Machine-learning estimates for real and hypothetical materials.

compound & symmetry & theory & electronic band gap at the r2SCAN+SOC level [eV] \\
\hline
Li3Ag14IBr18 & P31m & ML-r²SCAN+SOC & 0.71 \\